Machine-learning estimates, not calculations

formula & theory & remark & work of separation [J/m²] \\
\hline
GaGeTe(0001) (R-3m) with a BaSe3(100) (P-42_1m) overlayer & ML-estimated r²SCAN+rVV10 & - & 0.3 \\
Pbcn Mo2C(010) on I4/mcm Nb5Ge3(110) & ML-estimated r²SCAN+rVV10 & - & 4.8 \\
TiS3(001) (P2_1/m) with a LiZnN(110) (F-43m) overlayer & ML-estimated r²SCAN+rVV10 & - & 0.6 \\
HfO2(111) (Fm-3m) with a SnF3(111) (Fm-3m) overlayer & ML-estimated r²SCAN+rVV10 & - & 0.5 \\
La2O2S(0001) (P-3m1) with a SrZn2P2(0001) (P-3m1) overlayer & ML-estimated r²SCAN+rVV10 & - & 1.6 \\
HfS2(0001) (P-3m1) with an YCo5(0001) (P6/mmm) overlayer & ML-estimated r²SCAN+rVV10 & this method failed a lab check: work of separation & 1.6 \\
Ba2ZnAs2(110) (Ibam) with a Pd(111) (Fm-3m) overlayer & ML-estimated r²SCAN+rVV10 & this method failed a lab check: work of separation & 1.6 \\
InSb(100) (F-43m) with a Ni2In3(01-11) (P-3m1) overlayer & ML-estimated r²SCAN+rVV10 & this method failed a lab check: work of separation & 1.5 \\